Machine-learning estimates for materials that may not exist (not simulated directly)

## triclinic C₁₀H₄As₂S₂ (#2)
ML-r2SCAN+rVV10 results
hole mass: 2.62 m_e

## bilayer TaS2Br2
ML-r2SCAN+rVV10 results
remark: this method failed a lab check
work of separation: 0.224 J/m²

## monoclinic FeGeS (#14), Va_Fe, Δμ at the growth limit of lowest defect ΔHf
ML-r2SCAN with HSE06 band edges results
remark: further charges may be stable
formation energy with Fermi level in mid gap: 1.66 eV

## Cs3CeY3Se8 (R-3m), (01-15) surface
ML-r2SCAN+rVV10 results
ionization potential: 4.47 eV